Compound & Method & Remark & Mass per unit volume [g/cm3] \\
\hline
amorphous Mg73Ti20Zn7 oxide & ML-r2SCAN+rVV10 & a learned potential made the glass & 3.38 \\
amorphous Hf71Al22Zr7 oxide & ML-r2SCAN+rVV10 & a learned potential made the glass & 8.17 \\